monoclinic Rh6Fe5Ge(001) slab in P2/m, No. 10
functional: ML-r²SCAN
surface energy: 2.03 J/m²

Zr4GaN3 in P63mc, (10-10) surface
functional: ML-r²SCAN
surface energy: 1.76 J/m²